Estimates for ideal, clean interfaces

Within ML-estimated r2SCAN+rVV10, VH2(111) on a Li(100) substrate is found to have an interface separation energy of 1.31 J/m2. Within ML-estimated r2SCAN+rVV10, β-W(100) on a ScB2(11-20) substrate is found to have an interface separation energy of 4.78 J/m2.